Rb2Pb3I8 (C2/m); ML-r2SCAN+rVV10; isotopically pure average lattice thermal conductivity at room temperature (r2SCAN, BTE) 0.38 W m-1 K-1
SrCaY2Ag2Se2O4 (P-1), at 300 K; ML-r2SCAN+rVV10; isotopically pure κph 1.68 W m-1 K-1
strontium hydride chloride (P4/nmm), at 300 K; ML-r2SCAN meta-GGA; isotopically pure κph 4.2 W m-1 K-1
ordered Cs0.5Rb1.5CuAs (Pm), temperature: 300; ML-r2SCAN+rVV10; isotopically pure average lattice thermal conductivity at room temperature (r2SCAN, BTE) 0.61 W m-1 K-1